Crystal	Space group	System	Functional	Remark	Result
hexagonal MgTi2N3	P6_3/mcm	-	ML-r2SCAN, quasi-harmonic to first order	-	mean linear thermal expansion at 300 K by r2SCAN 8.5 10⁻⁶/K
trigonal hafnium silicate	P3_121	oxygen self-interstitial	ML-hybrid DFT (HSE06)	further charges may be stable	transition level above valence band (+1/0) 1.15 eV
glassy B2O3–Ta2O5–MgO (48.6 mol% B2O3, 31.5 mol% Ta2O5, 19.8 mol% MgO)	-	-	ML-r2SCAN+rVV10	a learned potential made the glass	formation energy -2.75 eV/atom
hexagonal MgMnB4	P6/mmm	-	ML-DFT (r2SCAN)	-	shear modulus 148 GPa
orthorhombic Al14Zn7GaTeS28	Pmc2_1	sulfur self-interstitial	ML-hybrid DFT (HSE06)	further charges may be stable	transition level above valence band (+1/0) 0.30 eV
cubic CrNbRu4	F-43m	-	ML-DFT (r2SCAN)	-	formation energy 0.04 eV/atom
IrPt4	I4/mmm	-	ML-DFT (r2SCAN)	-	bulk modulus 285 GPa
F-43m LiZnN(110) on Pnma SrGd2O4(001)	-	-	ML-r2SCAN+rVV10	this method failed a lab check	work of separation 1.47 J/m²